Surrogate-model predictions

ML-predicted HSE06 gives Si at a Hf site paired with a Hf atom at an interstitial site in polar orthorhombic HfO2 (remark: shallow levels aren't counted) a -2/-3 level below the conduction band minimum of 0.54 eV.
estimated HSE06 predicts that the first-neighbour pair formed by a single Ti atom replacing Mg and Al occupying one Mg site in MgO (Fm-3m) (remark: shallow levels aren't counted) has a transition level for +1/0 relative to the VBM of 6.47 eV.
ML-predicted HSE06 predicts that the +4 state of Te atom at an interstitial site in SnO2 (rutile) has an energy barrier for diffusion (excluding formation) of 1.7 eV.
ML-HSE06 predicts that an interstitial O atom as a nearest neighbour of a single I atom replacing O in HfZrO4 (Pc) (an ordered alloy) (remark: shallow levels aren't counted) has a -1/-3 level relative to the VBM of 5.03 eV.
ML-predicted HSE06 gives the Ni_Zr–V_Zr complex with charge +2 in monoclinic ZrO2 a migration barrier of 3.03 eV.
ML-HSE06 gives Pd on interstitial sites in charge state +3 in garnet Y3Al5O12 a migration enthalpy of 1.05 eV.
ML-HSE06 predicts that the nearest-neighbour pair of a single P atom replacing Si and Ti at a site normally held by Si in Si2N2O (Cmc21) has a binding energy (positive if they attract) (P_Si(-1) + Ti_Si(-2) → P_Si–Ti_Si(-3)) of -0.21 eV.
ML-predicted HSE06 predicts that the Mn_i defect adjacent to a single Na atom replacing Ga in CuAu-type InGaAs2 (an ordered alloy) has a binding energy (positive if they attract) (Na_Ga(-2) + Mn_i(+2) → Na_Ga–Mn_i(0)) of 1.55 eV.
ML-predicted HSE06 predicts that nitrogen at an arsenic site beside fluorine on the arsenic site in zinc-blende GaAs has an energy lowering upon pairing, F_As(-2) + N_As(0) → F_As–N_As(-2) of 0.46 eV.
estimated r2SCAN gives Ta_int^+2 in Si (diamond-cubic) a migration enthalpy of 2.27 eV.
ML-predicted HSE06 predicts that a complex of a nitrogen vacancy and interstitial nickel in wurtzite GaN has an energy lowering upon pairing, v_N(+1) + Ni_i(+1) → v_N–Ni_i(+2) of 0.26 eV.
estimated HSE06 predicts that a Mn_i interstitial beside a C interstitial in wurtzite AlN has a binding energy (attraction positive) for C_i(0) + Mn_i(+1) → C_i–Mn_i(+1) of 2.07 eV.